Estimated by a model fitted to DFT

surrogate r²SCAN+rVV10 gives LaYO3(110) on cubic GeTe(110) a work of separation (WoS) of 0.7 J/m^2.
surrogate r²SCAN+rVV10 predicts that InTe(110) on GaSb(110) (remark: this method failed a lab check: work of separation) has a work of separation (WoS) of 0.8 J/m^2.